formula	theory	interface energy [J/m²]
TiGa$_3$ contact to N-terminated diamond(001)	ML-r2SCAN	2.54
Gd$_3$Si$_5$ contact to zinc telluride (110)	ML-r2SCAN	-0.10
yttrium dodecaboride contact to CdZnTe$_2$(110)	ML-r2SCAN	1.71
NbSn$_2$ contact to cadmium telluride (001)	ML-r2SCAN	0.77
RhSi on 6H-SiC(000-1)	ML-r2SCAN	1.75
yttrium dicarbide contact to Cd$_2$SeTe(001)	ML-r2SCAN	-0.87
osmium diboride contact to H-terminated diamond(001)	ML-r2SCAN	2.75
ScGa$_2$ contact to aluminum phosphide (110)	ML-r2SCAN	0.57
ScNi contact to 3C-SiC(110)	ML-r2SCAN	1.24
calcium contact to boron phosphide (110)	ML-r2SCAN	-1.22
Pt2Si on CdZnTe2(001)	ML-r2SCAN	0.95
ZrOs contact to N-terminated diamond(111)	ML-r2SCAN	3.94
NbRh contact to gallium nitride (000$\bar{1}$)	ML-r2SCAN	0.65
AuCu3 on SiGe(001)	ML-r2SCAN	0.77
Hf$_5$Ge$_3$ contact to gallium nitride (0001)	ML-r2SCAN	0.60
Lu5Si3 on AlGaSb2(110)	ML-r2SCAN	0.21
tungsten digermanide contact to aluminum arsenide (001)	ML-r2SCAN	1.45
zirconium carbide contact to silicon(111)	ML-r2SCAN	0.77
niobium-tin contact to silicon(001), with segregated Mg	ML-r2SCAN	0.61
HfW2 on GaAs(110)	ML-r2SCAN	0.63
V$_3$Sb contact to α-Ga$_2$O$_3$(0001)	ML-r2SCAN	-0.59
cobalt aluminide contact to gallium phosphide (110)	ML-r2SCAN	1.35
V4As3 on c-BN(110)	ML-r2SCAN	3.73
Ti$_3$Pt$_5$ contact to silicon(111), with segregated W	ML-r2SCAN	0.54
Y5Sn3 on 4H-SiC(000-1)	ML-r2SCAN	1.56
titanium contact to 4H-SiC(000$\bar{1}$)	ML-r2SCAN	-1.45
rhodium germanide contact to aluminum nitride (10$\bar{1}$0)	ML-r2SCAN	2.32
VPt3 on AlP(001)	ML-r2SCAN	0.23
titanium disilicide contact to InAlP$_2$(110)	ML-r2SCAN	1.10
TaIr contact to cadmium telluride (110)	ML-r2SCAN	1.34
chromium contact to Ga$_2$AsSb(001)	ML-r2SCAN	1.54
Hf$_2$Au contact to silicon(111), with segregated In	ML-r2SCAN	0.54